Surrogate-model predictions

K(111) [Im-3m] deposited on Ti5Al2C3(0001) [R-3m] by estimated r²SCAN+rVV10 => work per unit area to separate the interface into two free surfaces 0.85 J m-2
ZrGe2(001) [Cmcm] deposited on NdSe(100) [Fm-3m] by estimated r²SCAN+rVV10 => work per unit area to separate the interface into two free surfaces 1.34 J m-2
Mo(110) [Im-3m] deposited on BaMoO4(112) [I4_1/a] by estimated r²SCAN+rVV10 (remark: this method failed a lab check: work of separation) => work per unit area to separate the interface into two free surfaces 1.27 J m-2
Ta2N(0001) [P-31m] deposited on MgB9N(0001) [R-3m] by estimated r²SCAN+rVV10 (remark: this method failed a lab check: work of separation) => work per unit area to separate the interface into two free surfaces 4.33 J m-2
Cmcm InBr(010) on Pca21 HfO2(100) by estimated r²SCAN+rVV10 => work per unit area to separate the interface into two free surfaces 0.36 J m-2
YPd3(111) [Pm-3m] deposited on YZn(111) [Pm-3m] by estimated r²SCAN+rVV10 => work per unit area to separate the interface into two free surfaces 2.74 J m-2
Pt(100) [Fm-3m] deposited on CsAuCl3(001) [I4/mmm] by estimated r²SCAN+rVV10 (remark: this method failed a lab check: work of separation) => work per unit area to separate the interface into two free surfaces 0.45 J m-2
MoP(10-11) [P-6m2] deposited on TaN(10-10) [P-6m2] by estimated r²SCAN+rVV10 => work per unit area to separate the interface into two free surfaces 2.5 J m-2
CoSi2(110) [Fm-3m] deposited on MgCl2(0001) [P-3m1] by estimated r²SCAN+rVV10 (remark: this method failed a lab check: work of separation) => work per unit area to separate the interface into two free surfaces 0.26 J m-2
VB(010) [Cmcm] deposited on TiSi(110) [Pnma] by estimated r²SCAN+rVV10 => work per unit area to separate the interface into two free surfaces 4.01 J m-2
P-3m1 Zr5Te6(10-10) on Pm-3m NiAl(111) by estimated r²SCAN+rVV10 => work per unit area to separate the interface into two free surfaces 2.38 J m-2
La2TiO5(001) [Pnma] deposited on Bi2In4S9(001) [P2_1/m] by estimated r²SCAN+rVV10 => work per unit area to separate the interface into two free surfaces 1.36 J m-2
RbSmSe2(0001) [R-3m] deposited on B(10-11) [R-3m] by estimated r²SCAN+rVV10 => work per unit area to separate the interface into two free surfaces 0.57 J m-2
Mo3B2(100) [P4/mbm] deposited on SrTl(110) [Pm-3m] by estimated r²SCAN+rVV10 => work per unit area to separate the interface into two free surfaces 2.34 J m-2
P-6m2 WN(0001) on Fm-3m Ni(111) by estimated r²SCAN+rVV10 => work per unit area to separate the interface into two free surfaces 5.53 J m-2
Sr2GeSe4(010) [Ama2] deposited on CsCuO(100) [Cmcm] by estimated r²SCAN+rVV10 => work per unit area to separate the interface into two free surfaces 0.67 J m-2
Pd2Si(0001) [P-62m] deposited on Co(111) [Fm-3m] by estimated r²SCAN+rVV10 => work per unit area to separate the interface into two free surfaces 3.51 J m-2
La(111)/LiNbO3(11−20) (lithium niobate structure) by estimated r²SCAN+rVV10 (remark: this method failed a lab check: a work of adhesion's change between two substrates) => reversible work per unit area to separate the interface into two free surfaces 1.9 J m-2
Sr2Nb5O9(001) [P4/mmm] deposited on SrHfO3(010) [Pnma] by estimated r²SCAN+rVV10 (remark: this method failed a lab check: work of separation) => work per unit area to separate the interface into two free surfaces 2.94 J m-2
Fe3Al(110) [Fm-3m] deposited on SiO2(100) [I-42d] by estimated r²SCAN+rVV10 (remark: this method failed a lab check: work of separation) => work per unit area to separate the interface into two free surfaces 2.43 J m-2
Fm-3m Co2MnSi(110) on P4mm BaTiO3(100) by estimated r²SCAN+rVV10 (remark: this method failed a lab check: work of separation) => work per unit area to separate the interface into two free surfaces 1.44 J m-2
NbP(001) [I4_1md] deposited on SrS(100) [Fm-3m] by estimated r²SCAN+rVV10 (remark: this method failed a lab check: work of separation) => work per unit area to separate the interface into two free surfaces 1.26 J m-2
Nb2C(201) [Pnma] deposited on Mo2N(001) [I4_1/amd] by estimated r²SCAN+rVV10 => work per unit area to separate the interface into two free surfaces 4.54 J m-2
HfW2(111) [Fd-3m] deposited on Ti6O(10-10) [P-31c] by estimated r²SCAN+rVV10 => work per unit area to separate the interface into two free surfaces 5.32 J m-2